Surrogate-model predictions

We ran ML-r²SCAN+rVV10 on cubic NiAl(110) on top of cubic CoO(100) (remark: this method failed a lab check: work of separation) and found that its work of separation is 1.41 J m⁻².

When P4/mmm CoPt(001) on Pbam Ru5Si3(010) is calculated with ML-r²SCAN+rVV10, the work of separation is 4.42 J m⁻².

When Pm-3m BaNbO3(100) on P63/mmc MnAs(10-10) is calculated with ML-r²SCAN+rVV10, the work of separation is 1 J m⁻².

When Cmcm YSi(010) on I4/mmm Pt2Si(101) is calculated with ML-r²SCAN+rVV10, the work of separation is 2.72 J m⁻².

When cubic LaCd(100) on top of cubic Cr3Si(100) is calculated with ML-r²SCAN+rVV10, the work of separation is 2.95 J m⁻².

When orthorhombic Sr2Si(010) on top of tetragonal LaCuOSe(101) is calculated with ML-r²SCAN+rVV10, the work of separation is 1.31 J m⁻².

We ran ML-r²SCAN+rVV10 on tetragonal Cu2CdGeTe4(110) on top of cubic Ca2Nb2O7(110) and found that its work of separation is 0.38 J m⁻².

When tetragonal Na4OI2(001) on top of tetragonal Cu2CdSnTe4(001) is calculated with ML-r²SCAN+rVV10, the work of separation is 0.28 J m⁻².

When hexagonal Pd2Si(10-10) on top of cubic SrS(100) is calculated with ML-r²SCAN+rVV10 (remark: this method failed a lab check: work of separation), the work of separation is 0.96 J m⁻².

When Fd-3m LaRu2(100) on P6/mmm LaGa2(10-12) is calculated with ML-r²SCAN+rVV10, the work of separation is 2.62 J m⁻².

When rhombohedral Ba3V2O8(01-12) on top of cubic InSb(110) is calculated with ML-r²SCAN+rVV10, the work of separation is 0.35 J m⁻².

When orthorhombic FeAl3Si2(001) on top of orthorhombic Sr3P4(100) is calculated with ML-r²SCAN+rVV10 (remark: this method failed a lab check: work of separation), the work of separation is 1.83 J m⁻².

When hexagonal TiB2(0001) on top of monoclinic Pt6Si5(001) is calculated with ML-r²SCAN+rVV10, the work of separation is 5 J m⁻².

We ran ML-r²SCAN+rVV10 on P-31c Ti6O(0001) on Im-3m V(111) and found that its work of separation is 4.47 J m⁻².

When hexagonal Pd2Si(11-21) on top of cubic Au(111) is calculated with ML-r²SCAN+rVV10, the work of separation is 2.48 J m⁻².

We ran ML-r²SCAN+rVV10 on I4/mmm TiAl3(112) on P63/mmc Mg(0001) and found that its work of separation is 1.81 J m⁻².

We ran ML-r²SCAN+rVV10 on CuPd(110) on BaO(001) (remark: this method failed a lab check: a work of adhesion's change between two substrates) and found that its work of separation is 1.02 J m⁻².

We ran ML-r²SCAN+rVV10 on hexagonal Nb5N6(10-10) on top of cubic LaBi(100) and found that its work of separation is 2.14 J m⁻².

We ran ML-r²SCAN+rVV10 on Li(110) on TiAl-ended Ti3AlN(001) (antiperovskite structure) (remark: this method has passed no lab check, and failed one on pairs that react) and found that its work of separation is 1.7 J m⁻².

We ran ML-r²SCAN+rVV10 on cubic AcH2(110) on top of cubic Li(111) and found that its work of separation is 1.04 J m⁻².

We ran ML-r²SCAN+rVV10 on CoAl(110) on KMgF3(110) (cubic perovskite structure) (remark: this method failed a lab check: a work of adhesion's change between two substrates) and found that its work of separation is 0.55 J m⁻².

We ran ML-r²SCAN+rVV10 on cubic Ni3Ge(110) on top of W(110) (Pm-3n) and found that its work of separation is 5.73 J m⁻².

We ran ML-r²SCAN+rVV10 on cubic ScPt3(110) on top of cubic YNiBi(110) (remark: this method failed a lab check: work of separation) and found that its work of separation is 3.14 J m⁻².

When rhombohedral NaTmS2(10-14) on top of orthorhombic Sb2Se3(100) is calculated with ML-r²SCAN+rVV10, the work of separation is 0.31 J m⁻².